Approximate values from a learned model for real and hypothetical materials.

When a (210)-oriented surface of lanthanum cerate (La2Ce2O7) [Fd-3m] is calculated with ML-DFT-r2SCAN, the occupied surface-state level above the bulk VBM is 0.45 eV.

When a (001)-oriented surface of Pb2GeP4O14 [C2/c] is calculated with ML-r2SCAN+U, the occupied surface-state level above the bulk VBM is 0.32 eV.

When the (100) surface of TbNbO4 [I41/amd] is calculated with ML-DFT-r2SCAN, the occupied surface-state level above the bulk VBM is 0.36 eV.

When a (110)-oriented surface of silicon diselenide (SiSe2) [I-42d] is calculated with ML-DFT-r2SCAN, the occupied surface-state level above the bulk VBM is 0.35 eV.

We ran ML-DFT-r2SCAN on the (100) surface of Sc2SiO4(CO3) [P-1] and found that its occupied surface-state level above the bulk VBM is 0.27 eV.

When a (110)-oriented surface of Ga2Se5 [I4/m] is calculated with ML-r2SCAN+rVV10, the occupied surface-state level above the bulk VBM is 0.15 eV.

When a (111)-oriented surface of CsBe4B3O9 [Pm] is calculated with ML-r2SCAN+U, the occupied surface-state level above the bulk VBM is 0.9 eV.

We ran ML-r2SCAN+U on a (010)-oriented surface of NiSr2O3 [Immm] and found that its occupied surface-state level above the bulk VBM is 0.20 eV.

We ran ML-DFT-r2SCAN on a (001)-oriented surface of GaTlO3 [Pnma] and found that its occupied surface-state level above the bulk VBM is 0.21 eV.

When the (100) surface of CaNd2O4 [Pnma] is calculated with ML-DFT-r2SCAN, the occupied surface-state level above the bulk VBM is 0.17 eV.

When a (010)-oriented surface of MoCu2O4 [Ibam] is calculated with ML-DFT-r2SCAN, the occupied surface-state level above the bulk VBM is 0.16 eV.

When a (100)-oriented surface of barium aluminate (BaAl2O4) [P212121] is calculated with ML-DFT-r2SCAN, the occupied surface-state level above the bulk VBM is 1.3 eV.

When a (001)-oriented surface of Dy2Na2B2TeO10 [P21/c] is calculated with ML-DFT-r2SCAN, the occupied surface-state level above the bulk VBM is 0.7 eV.

We ran ML-DFT-r2SCAN on the (01-11) surface of PbScPO5 [P3121] and found that its occupied surface-state level above the bulk VBM is 0.48 eV.

We ran ML-r2SCAN+U on the (110) surface of RbZnF3 [Pm-3m] and found that its occupied surface-state level above the bulk VBM is 0.29 eV.

When a (001)-oriented surface of barium hydrosulfide (Ba(SH)2) [Pnma] is calculated with ML-DFT-r2SCAN, the occupied surface-state level above the bulk VBM is 0.25 eV.

We ran ML-r2SCAN+U on a (130)-oriented surface of VCr2RaO6 [Cmcm] and found that its occupied surface-state level above the bulk VBM is 0.29 eV.

When a (11-20)-oriented surface of Sr7PdB6O18 [R-3] is calculated with ML-DFT-r2SCAN, the occupied surface-state level above the bulk VBM is 0.23 eV.

When a (11-20)-oriented surface of yttrium bromide (YBr3) [P63/m] is calculated with ML-r2SCAN+rVV10, the occupied surface-state level above the bulk VBM is 0.16 eV.

When a (010)-oriented surface of WTiCa2O6 [P21/c] is calculated with ML-r2SCAN+U, the occupied surface-state level above the bulk VBM is 0.27 eV.

We ran ML-DFT-r2SCAN on the (100) surface of MnCr2Se4 [Fd-3m] and found that its occupied surface-state level above the bulk VBM is 0.37 eV.

When a (001)-oriented surface of Rb2H7N3O9 [P-1] is calculated with ML-DFT-r2SCAN, the occupied surface-state level above the bulk VBM is 0.22 eV.

We ran ML-DFT-r2SCAN on a (232)-oriented surface of Cu3Y3BO9 [P1] and found that its occupied surface-state level above the bulk VBM is 0.28 eV.

We ran ML-DFT-r2SCAN on a (100)-oriented surface of La2ZnO4 [Fd-3m] and found that its occupied surface-state level above the bulk VBM is 0.22 eV.